A machine-learned model estimated all of the following values to approximate the stated functional; they are not calculations or measurements. Some random noise has been added.

Note that the ML-HSE06 attachment energy (one extra neutral interstitial joining a neutral cluster, positive if bound) for the dopant-decorated vacancy Mg4V in diamond-cubic germanium (#227) with an interstitial sulfur atom attached is about 4.9 eV.
We report the ML-HSE06 binding energy of the complex (neutral pair from neutral constituents, isolated defects minus complex) for a complex of a lattice vacancy and substitutional Pd in diamond cubic elemental silicon (Fd-3m) as 2.3 eV.
For a substitutional iron impurity adjacent to ruthenium in an interstitial position (Fe_Ge–Ru_i) in germanium, we find the ML-HSE06 complex binding energy (neutral defects, > 0 is attractive) to be about 1.97 eV.
For the Be3V complex in diamond cubic Si (Fd-3m) (remark: all defects neutral), the ML-HSE06 total cluster binding energy is about 4.3 eV.
[ML-HSE06] The binding energy for neutral defects (positive = bound) for Be at the Ge position neighboring W at the Ge position in zinc blende Si0.5Ge0.5 (alloy with ordered site occupancy) is 0.2 eV.
Result for a complex of a Li-on-Ge substitution and a Cu interstitial in zinc-blende Si₀.₅Ge₀.₅ (an ordered alloy), ML-HSE06 level, binding energy (positive if they attract) (between neutral defects): 3.40 eV.
[ML-HSE06] The binding energy of the complex (neutral pair from neutral constituents, positive means attraction) for a substitutional W impurity complexed with Na in an interstitial position in Ge (germanium) is 1.01 eV.
The predicted total vacancy-dopant binding energy for a vacancy with two C and one Te on neighbouring lattice sites in Si (remark: all defects neutral), using ML-HSE06, is 4.17 eV.
The value we adopt for the ML-HSE06 E$_b$ (neutral defects, energy cost of separating the pair) of the Ag–W complex (Ag$_\text{Ge}$–W$_\text{i}$) in zincblende Si$_{0.5}$Ge$_{0.5}$ (ordered alloy phase) is 1.6 eV.
